Surrogate-model predictions

surrogate HSE06 predicts that sodium replacing a hafnium atom paired with silicon replacing an oxygen atom in monoclinic HfO2 (remark: shallow levels aren't counted) has a charge transition level (-3/-4) below the conduction band minimum of 1.33 eV.

ML-estimated HSE06 gives Sn on Ga's site next to interstitial C in wurtzite GaN (remark: shallow levels aren't counted) a distance of the +3/+2 level below the conduction band of 2.56 eV.

estimated HSE06 gives a complex of a Ge_Zr substitution and Na at a Zr site in monoclinic ZrO2 (remark: shallow levels aren't counted) a E_C − ε(-3/-5) of 0.88 eV.

ML-predicted HSE06 gives the Mg_Cu-Co_i pair in cuprite Cu2O (remark: shallow levels aren't counted) a ε(+2/+1) measured down from the conduction band edge of 1.4 eV.

ML-estimated HSE06 gives a nitrogen atom occupying an oxygen site paired with a chlorine atom at an interstitial site in zircon-type HfSiO4 (remark: shallow levels aren't counted) a charge transition level (+6/+4) below the conduction band minimum of 6.95 eV.

ML-predicted HSE06 gives I substituting for O directly beside a single As atom replacing Si in α-quartz SiO2 (remark: shallow levels aren't counted) a 0/-1 transition level relative to the CBM (downward) of 0.61 eV.

surrogate HSE06 gives Zr on Ge's site next to interstitial Cl in germanium (remark: shallow levels aren't counted) a charge transition level (+1/0) below the conduction band minimum of 0.02 eV.

ML-HSE06 gives S in place of one Si atom beside O on the C site in 4H-SiC (P63mc) (remark: shallow levels aren't counted) an energy of the +2/+1 transition below the conduction band bottom of 1.08 eV.

estimated HSE06 predicts that Ta on Ca's site next to a vacancy of Ca in cubic CaF2 (remark: shallow levels aren't counted) has a ε(0/-1) measured down from the conduction band edge of 3.65 eV.

ML-predicted HSE06 gives N at an interstitial site in the first coordination shell of the Cu interstitial in silicon (remark: shallow levels aren't counted) a +1/0 level below the conduction band minimum of 1 eV.